amorphous 56Nb$_2$O$_5$–44Ta$_2$O$_5$ (mol%) was studied in ML-r2SCAN+rVV10 (remark: a learned potential made the glass), where its Young's modulus equals 74 GPa.
Within ML-r2SCAN+rVV10, amorphous La$_{35}$S$_{34}$Se$_{31}$ (remark: a learned potential made the glass) is found to have a Young's modulus of 47 GPa.
Within ML-r2SCAN meta-GGA, amorphous Al24Cu38Bi20P18 (remark: a learned potential made the glass; the modulus is about 15% above a fully relaxed glass's) is found to have a Young's modulus of 63 GPa.
Within ML-r2SCAN+rVV10, amorphous Zn61Ge23W16 oxide (remark: a learned potential made the glass) is found to have a Young's modulus of 71 GPa.
Within ML-r2SCAN meta-GGA, Fe$_{63}$Zr$_{23}$B$_5$Si$_9$ glass (remark: a learned potential made the glass; the modulus is about 15% above a fully relaxed glass's) is found to have a Young's modulus of 123 GPa.
Within ML-r2SCAN+rVV10, amorphous Si66P22Zn7Y5 oxide (remark: a learned potential made the glass) is found to have a Young's modulus of 60 GPa.
amorphous Si$_{0.47}$Zr$_{0.28}$La$_{0.13}$B$_{0.12}$O$_{1.364}$N$_{0.341}$ was studied in ML-r2SCAN+rVV10 (remark: a learned potential made the glass), where its Young's modulus equals 94 GPa.
amorphous 80.2PbO–14.4Al$_2$O$_3$–5.4K$_2$O (mol%) was studied in ML-r2SCAN+rVV10 (remark: a learned potential made the glass), where its Young's modulus equals 36 GPa.
amorphous Ag$_{24}$As$_{25}$P$_{12}$Se$_{39}$ was studied in ML-r2SCAN+rVV10 (remark: a learned potential made the glass), where its Young's modulus equals 31 GPa.
Within ML-r2SCAN+rVV10, amorphous 37Ta$_2$O$_5$–52.1ZrO$_2$–11HfO$_2$ (mol%) (remark: a learned potential made the glass) is found to have a Young's modulus of 111 GPa.
amorphous 87SiO$_2$–13Sc$_2$O$_3$ (mol%) was studied in ML-r2SCAN+rVV10 (remark: a learned potential made the glass), where its Young's modulus equals 69 GPa.
Within ML-r2SCAN+rVV10, amorphous Zr73W27 oxide (remark: a learned potential made the glass) is found to have a Young's modulus of 98 GPa.
amorphous Si$_{76}$H$_{24}$ (mass density 2.261 g cm⁻³) was studied in ML-r2SCAN+rVV10 (remark: a learned potential made the glass), where its Young's modulus equals 98 GPa.
amorphous 46Ta$_2$O$_5$–38SiO$_2$–16.1ZrO$_2$ (mol%) was studied in ML-r2SCAN+rVV10 (remark: a learned potential made the glass), where its Young's modulus equals 84 GPa.
Within ML-r2SCAN+rVV10, amorphous La56Hf23Al21 oxide (remark: a learned potential made the glass) is found to have a Young's modulus of 97 GPa.
amorphous Ge24Si23Sn19S34 was studied in ML-r2SCAN+rVV10 (remark: a learned potential made the glass), where its Young's modulus equals 47 GPa.